# Neural-network predictions for materials that may not exist (not first-principles results)

crystal & symmetry & case & theory & remark & result \\
\hline
Y12U2InN15 & P63mc & - & ML-DFT-r2SCAN & - & room-temperature resistivity 78 μΩ-cm \\
MgPtAs4 bilayer & - & - & ML-r2SCAN+rVV10 & this method failed a lab check & W_sep 0.397 J/m^2 \\
amorphous HfTaSiON (30.6 at.% Hf, 4.2 at.% Ta, 3 at.% Si, 31.1 at.% O and 31.1 at.% N) & - & - & ML-r2SCAN+rVV10 & a learned potential made the glass & dens. 9.55 g/cm^3 \\
trigonal Cd5Al2ZrMgO11 & #156 & - & ML-DFT-HSE06 & - & predicted band-gap energy 2.52 eV \\
I-43m Ca4Al6O13(100) on Pna21 CdP2(100) & - & - & ML-r2SCAN+rVV10 & this method failed a lab check & ideal work of separation 0.76 J/m^2 \\
tetragonal CdAg2SiTe4 & #121 & - & ML-DFT-r2SCAN & - & r2SCAN-calculated ε_inf 9.4 \\
rhombohedral BaY2Fe4SiGe2Rh2 & #166 & - & ML-DFT-r2SCAN & - & ħω_p 2.06 eV \\
Ba3Sb on amorphous HfSiO4 with 7 O/nm² between them & - & - & ML-DFT-r2SCAN & a learned potential made the glass & work of adhesion W_ad for rigid separation 2.48 J/m^2 \\
largely disordered Zr3Rh electrode on a-HfO2 & - & - & ML-DFT-r2SCAN & a learned potential made the glass; this method failed a lab check & effective work function 3.55 eV \\
monoclinic WAs2S2(100) surface & #7 & - & ML-r2SCAN+rVV10 & - & surface energy per unit area 0.22 J/m^2 \\
tetragonal Co8Sr8O23 & #139 & - & ML-DFT-r2SCAN & - & predicted band-gap energy 0.00 eV \\
orthorhombic Pt4Mn & #65 & - & ML-r2SCAN, quasi-harmonic to first order & - & r2SCAN-calculated average linear thermal expansivity at T = 300 K 9.8 ppm/°C \\
Ba3SiO5(001) (I4/mcm)/BP(110) (F-43m) heterojunction & - & - & ML-r2SCAN+rVV10 with HSE06 band edges & - & valence band step from the substrate to the film -0.42 eV \\
a-Hf0.7Si0.3O1.71N0.19 on GaN & - & - & ML-r2SCAN with hybrid band edges & a learned potential made the glass; this method failed a lab check & conduction band step from the semiconductor to the insulator 2.22 eV \\
orthorhombic Ge4S9 & #29 & substitutional chlorine impurity at the sulfur site & ML-DD-RSH-CAM & further charges may be stable & E(+1/0) - E_VBM 2.14 eV \\
Cs6CuSbTe3 & Pm & at 300 K & ML-r2SCAN+rVV10 & - & κ_L (isotopically pure) 0.34 W m-1 K-1 \\
C2/c BiVO4(11-1) on P-4m2 Ga2AsP(100) [zincblende (110)] & - & - & ML-r2SCAN+rVV10 & this method failed a lab check & ideal work of separation 0.64 J/m^2 \\
amorphous Si85Ti10Ga5 oxynitride with 12% N & - & - & ML-DFT-r2SCAN & a learned potential made the glass & predicted E_g including tail states 2.53 eV \\
BaZrO3(100) (Pm-3m) with a HfO2(001) (P42/nmc) overlayer & - & - & ML-r2SCAN+rVV10 & this method failed a lab check & ideal work of separation 1.47 J/m^2 \\
monoclinic Tl2USr2Po3S3 & #14 & substitutional rhenium impurity at the uranium site & ML-r2SCAN+rVV10 with HSE06 band edges & further charges may be stable & E(+1/0) - E_VBM 0.36 eV \\
interface of GeSn (Sn content 3.125%) with Ge, coherently strained to (001)-oriented Si0.5Ge0.5 & - & - & ML-HSE06+SOC & this method failed a lab check & conduction band step from the first layer to the second layer 0.04 eV \\
amorphous SiBLaON (33.4 at.% Si, 6.2 at.% B, 1.6 at.% La, 19.4 at.% O and 39.4 at.% N) & - & - & ML-r2SCAN+rVV10 & a learned potential made the glass & elastic modulus 174 GPa \\
monoclinic Zn2Pt8Ni & #12 & - & ML-DFT-r2SCAN & - & ħω_p 3.21 eV \\
orthorhombic GaSe2 & #43 & - & ML-r2SCAN+rVV10 & - & predicted band-gap energy 1.15 eV \\